SnGeC (P-1, No. 2) by ML-r2SCAN → cohesive energy of the solid 4.82 eV/atom
InTi2Po4 (C2/m) by ML-r2SCAN → cohesive energy of the solid 3.31 eV/atom
NpSc2Na3Se6 (C2/m, No. 12) by ML-r2SCAN+rVV10 → cohesive energy of the solid 4.57 eV/atom
rubidium aluminate (RbAlO2) (P63/mmc, No. 194) by ML-r2SCAN → cohesive energy of the solid 5.06 eV/atom
Au14FeV (P4/mmm, No. 123) by ML-r2SCAN → cohesive energy of the solid 3.59 eV/atom
ReCd7Hg8Te8S8 (P1, No. 1) by ML-r2SCAN → cohesive energy of the solid 2.19 eV/atom
Ga9Rh2Ta3 (Immm, No. 71) by ML-r2SCAN → cohesive energy of the solid 4.63 eV/atom
Mn4Cr2Cu9Ni9 (R-3m) by ML-r2SCAN → cohesive energy of the solid 4.12 eV/atom